Estimates only: a machine-learned model predicted what each named method would give, and no value below is a calculation or measurement. Some random noise has been added.

The ML-r2SCAN value of the bulk-to-interface transfer energy (dopant energy at the best interface site minus that in the semiconductor) for the Au_i defect sitting between the Sc3Si5 film and the SiGe(110) surface (remark: an idealized interface) is -3.2 eV.
Next is the ScPt3/Si(111) interface with Mg substituting for Si (remark: an idealized interface), where ML-r2SCAN puts the segregation energy (energy change on moving the dopant from inside the semiconductor to its most stable interface site) at -3.3 eV.
Using ML-r2SCAN, we find that the segregation energy (dopant energy at the best interface site minus that inside the semiconductor) for an interstitial Ta atom at the Si(001) face beneath a layer of amorphous Al0.6Nd0.4O1.5 (remark: an idealized interface; a learned potential made the glass) is about -0.2 eV.
Our ML-r2SCAN estimate of the interfacial segregation energy for the Ti2AlN (MAX phase)/Si(001) interface with Bi substituting for Si (remark: an idealized interface) is -0.88 eV.
Entry for an extra Ag atom between lattice sites at the interface that Si(001) forms with NbAl3 (D022) (remark: an idealized interface): ML-r2SCAN dopant segregation energy (best interface site relative to the semiconductor interior, negative if the interface is preferred) = -0.8 eV.
Modelling a single O interstitial at the junction of NbSi2 and SiGe(001) (remark: an idealized interface) with ML-r2SCAN, one finds that the interfacial segregation energy (energy at the preferred interface site, taking the semiconductor interior as zero) is -1.5 eV.
The entry for interstitial Zr at the amorphous ScTaO4/Si(001) interface (remark: an idealized interface; a learned potential made the glass) records the ML-r2SCAN segregation energy (best interface site versus semiconductor bulk, negative values favour pile-up) as -0.8 eV.
ML-r2SCAN predicts the dopant segregation energy for Sn on a host lattice site at the interface of Si(001) with an overlayer of amorphous Al2Hf2O7 (remark: an idealized interface; a learned potential made the glass) to be about -0.10 eV.
According to ML-r2SCAN, the solute segregation energy (energy with the dopant at its preferred interface site less that with it in the semiconductor) for a substitutional Be atom at the boundary between Si(001) and a film of RhSi (FeSi type) (remark: an idealized interface) equals -1.9 eV.
The bulk-to-interface segregation energy for the Sn_Si substitutional defect at the boundary between Si(111) and a film of ScPd3 (relaxed from COD 1523568) (remark: an idealized interface), according to ML-r2SCAN, is about -0.6 eV.
Here the best-site segregation energy for Pd2Ge (Fe2P type) on Ge(111) with a substitutional B atom at the interface (remark: an idealized interface) is given by ML-r2SCAN as 0.5 eV.
The ML-r2SCAN value of the segregation energy (negative when the best interface site is more stable than a site inside the semiconductor) for one Mn atom in an interstitial position at the boundary between Si(110) and a film of Pb (remark: an idealized interface) is -0.76 eV.
The ML-r2SCAN prediction for the energy of segregation (dopant at the optimal interface site minus dopant in the semiconductor) of Al on a host lattice site at the interface between C49-TiSi2 and SiGe(110) (remark: an idealized interface) is -0.8 eV.
For the bulk-to-interface transfer energy (dopant energy at the best interface site minus that in the semiconductor) for an extra Ru atom between lattice sites at the interface between Pt2Sn3 and Si(111) (remark: an idealized interface), the ML-r2SCAN value is -1.4 eV.
